Compound & Theory & Interface energy per unit area [J/m^2] \\
\hline
trivanadium silicide–gallium nitride (000$\bar{1}$) interface & ML-DFT (r2SCAN) & 0.95 \\
ZrIr$_3$–cadmium selenide (10$\bar{1}$0) interface & ML-DFT (r2SCAN) & 0.77 \\
MoAl5 on diamond(110) & ML-DFT (r2SCAN) & 3.50 \\
chromium diboride–CdZnTe$_2$(001) interface & ML-DFT (r2SCAN) & 1.80 \\
ZrNi2Si2 on AlP(110) & ML-DFT (r2SCAN) & 1.22 \\
IrGe–germanium(111) interface & ML-DFT (r2SCAN) & 0.69 \\
tantalum trialuminide–α-Ga$_2$O$_3$(11$\bar{2}$0) interface & ML-DFT (r2SCAN) & -3.65 \\
lanthanum dicarbide–AlGaN$_2$(000$\bar{1}$) interface & ML-DFT (r2SCAN) & 0.69 \\
palladium antimonide–gallium nitride (000$\bar{1}$) interface & ML-DFT (r2SCAN) & 1.56 \\
CoGa3 on AlAs(110) & ML-DFT (r2SCAN) & 1.02 \\
cadmium–AlGaSb$_2$(001) interface & ML-DFT (r2SCAN) & 0.44 \\
Zr2Rh on Ge(001) & ML-DFT (r2SCAN) & -0.39 \\
titanium aluminum carbide 312–cadmium selenide (000$\bar{1}$) interface & ML-DFT (r2SCAN) & -1.77 \\
Pt$_3$In–c-BN(110) interface & ML-DFT (r2SCAN) & 3.72 \\
Ag3In on ZnO(0001) & ML-DFT (r2SCAN) & 0.82 \\
RuGa–3C-SiC(110) interface & ML-DFT (r2SCAN) & 1.79 \\
Sr on InGaAs2(001) & ML-DFT (r2SCAN) & -3.04 \\
TiS on O-terminated diamond(001) & ML-DFT (r2SCAN) & -4.60 \\
LaNi$_3$–cadmium telluride (001) interface & ML-DFT (r2SCAN) & -0.83 \\
PdSi on 4H-SiC(0001) & ML-DFT (r2SCAN) & 1.61 \\
zirconium–4H-SiC(0001) interface & ML-DFT (r2SCAN) & -0.42 \\
scandium dodecaboride–gallium phosphide (100) interface & ML-DFT (r2SCAN) & 1.37 \\
Ti$_2$AlN–O-terminated diamond(110) interface & ML-DFT (r2SCAN) & -5.81 \\
tantalum–boron phosphide (001) interface & ML-DFT (r2SCAN) & 0.82 \\